Within ML-r2SCAN, Mg6Re2CuN3 (space group R-3) is found to have a shear modulus of 56 GPa.